Estimated by a model fitted to DFT

With ML-r²SCAN+rVV10, we obtain for ThRh3(110) (Pm-3m) with an YSb(100) (Fm-3m) overlayer a work of separation per unit area of 2.93 J m⁻². Calculations on MnSe(100) (Fm-3m) with a V(110) (Im-3m) overlayer with ML-r²SCAN+rVV10 (remark: this method failed a lab check: work of separation) yield a work of separation per unit area of 2.42 J m⁻². Calculations on Sr2Nb2O7(010) (Cmc2_1) with a ScPtSb(110) (F-43m) overlayer with ML-r²SCAN+rVV10 yield a work of separation per unit area of 0.83 J m⁻². Calculations on P63/mmc Zr3Al3C5(0001) on I-42d AgAlSe2(101) with ML-r²SCAN+rVV10 (remark: this method failed a lab check: work of separation) yield a work of separation per unit area of 1.33 J m⁻². With ML-r²SCAN+rVV10, we obtain for InP(111)A (F-43m) with a Mg(0001) (P6_3/mmc) overlayer (remark: this method failed a lab check: work of separation) a work of separation per unit area of 1.08 J m⁻². With ML-r²SCAN+rVV10, we obtain for the TiAl(101)/CrB-structured VB(101) interface (remark: this method has passed no lab check, and failed one on pairs that react) an interface separation energy of 4 J m⁻². Calculations on LaOS(201) (Cmce) with a GaSb(110) (F-43m) overlayer with ML-r²SCAN+rVV10 yield a work of separation per unit area of 0.69 J m⁻². With ML-r²SCAN+rVV10, we obtain for the Ca(001)/Al-terminated 211 MAX-structured Ti2AlN(0001) interface (remark: this method has passed no lab check, and failed one on pairs that react) an interface separation energy of 1.57 J m⁻². Calculations on Ca2ZnN2(001) (I4/mmm) with a TiGe2(010) (Fddd) overlayer with ML-r²SCAN+rVV10 (remark: this method failed a lab check: work of separation) yield a work of separation per unit area of 0.94 J m⁻². With ML-r²SCAN+rVV10, we obtain for the In(101)/scheelite-structured LiYF4(112) interface (remark: this method failed a lab check: a work of adhesion's change between two substrates) an interface separation energy of 0.27 J m⁻². Calculations on GeSe(100) (Pnma) with a Ti2O3(11-20) (R-3c) overlayer with ML-r²SCAN+rVV10 (remark: this method failed a lab check: work of separation) yield a work of separation per unit area of 0.59 J m⁻². With ML-r²SCAN+rVV10, we obtain for Ru(0001) on BaO(110) (rock salt structure) (remark: this method failed a lab check: a work of adhesion's change between two substrates) an interface separation energy of 1.25 J m⁻².